These calculated values have been blurred a little, so none is exact.

Density functional theory with approximate PBE0 puts the trap level Et − Ev (0/-) for S at the O position neighboring C at the Si position in low quartz (SiO2) (remark: C_Si–S_O can rearrange into a lower defect) at about 7.34 eV.
Entry for Ca on La's site next to a vacancy of Al in rhombohedral LaAlO3 (R-3c) (remark: the host may rearrange around Ca_La–v_Al(+1); a lower state of Ca_La–v_Al(+1) may be missing; the host may rearrange around Ca_La–v_Al(0)): approximate DFT-HSE06 trap level Et − Ev (+/0) = 0.68 eV.
Evaluating the trap level Et − Ev (+/-) for a native O interstitial neighboring Nb at the Zr position in monoclinic ZrO2 (P21/c) (remark: Nb_Zr–O_i(+1) is lower with its parts further apart) with approximate DFT-HSE06 gives about 2.00 eV.
As for an oxygen divacancy in alpha-Al2O3 (R-3c), the trap level Et − Ev (0/-) with approximate PBE0 comes out at about 7.4 eV.
In approximate DFT-r2SCAN, the trap level Et − Ev (3+/2+) associated with Ga on In's site next to Mo on In's site in bixbyite In2O3 (Ia-3) is about 0.87 eV.
The predicted trap level Et − Ev (2-/3-) for Be at the Si position neighboring B at the Si position in 4H-SiC, using approximate DFT-r2SCAN, is about 1.49 eV.
This section concerns a vacancy on the O sublattice neighboring Sc at the Hf position in monoclinic HfO2, whose trap level Et − Ev (2+/+) in approximate PBE0 is about 0.17 eV.
System: Mg at the Ge position in hexagonal GeO2 (remark: the host may rearrange around Mg_Ge(0)); functional: approximate PBE0; trap level Et − Ev (0/-): 3.06 eV.
